amorphous N36Al43H21 at 2.855 g/cm³
functional: ML-r2SCAN
remark: a learned potential made the glass
total dielectric constant (electronic + ionic): 8.4

Ba4Ti3O10 (space group Fmm2), N_O
functional: ML-r²SCAN with HSE06 band edges
remark: further charges may be stable
acceptor ionization energy (0/-): 1.75 eV

amorphous As25Te55Se20
functional: ML-r²SCAN+rVV10
remark: a learned potential made the glass
formation energy per atom: 0.09 eV/atom

BaTiO3/Sr0.5Pb0.5HfO3 heterojunction, strained to BaSn0.5Ti0.5O3 (001)
functional: an ML model of a dielectric-dependent hybrid + SOC
remark: this method failed a lab check
ΔEv (BaTiO3 relative to Sr0.5Pb0.5HfO3): -0.53 eV

amorphous Fe0.63Zr0.17B0.2 alloy
functional: ML-r2SCAN
remark: a learned potential made the glass
gravimetric density: 7.12 g/cm³

WIr/Si(110), with Sb segregated at the interface
functional: ML-r²SCAN with HSE06 band edges
remark: this method failed a lab check
electron barrier height: 0.46 eV

Mo2Pt21B6(110) surface (space group Fm-3m)
functional: ML-r2SCAN
E_vac − EF: 5.21 eV

amorphous Ni57Pt26Ge17
functional: ML-r2SCAN
remark: a learned potential made the glass; the modulus is about 15% above a fully relaxed glass's
tensile modulus: 105 GPa

carbon (space group P63/mmc), isolated Nb impurity
functional: ML-r²SCAN+rVV10
enthalpy of solution from the pure element: 4.83 eV

Ho2Au8B (space group Amm2)
functional: ML-r2SCAN
Drude plasma frequency calculated with r2SCAN: 4.29 eV

amorphous SiO2/HfO2 with a mixed-oxide dipole layer (50% Ge, 50% Y)
functional: ML-r2SCAN
remark: a learned potential made the glass; this method failed a lab check; the HfO2 is largely crystalline
ΔVth: -0.190 V

La0.5Y0.5ScO3/PbHf0.75Sn0.25O3 heterojunction, strained to PrScO3 (001)
functional: an ML model of a dielectric-dependent hybrid + SOC
remark: this method failed a lab check
ΔEv (La0.5Y0.5ScO3 relative to PbHf0.75Sn0.25O3): -0.68 eV

Cs2Tc2Sn3Br12 (space group P3)
functional: ML-HSE06+D3
E_f: -0.94 eV/atom

YPt4Sb2 (space group P42/mnm)
functional: ML-r2SCAN
estimated Eg: 0.00 eV

PbI2 monolayer on a Cr(110) electrode
functional: ML-r²SCAN+rVV10
ideal work of separation (unrelaxed): 2.32 J m⁻²

Y2Mg3Zn2(131) surface (space group C2/m)
functional: ML-r2SCAN
surface energy: 1.03 J m⁻²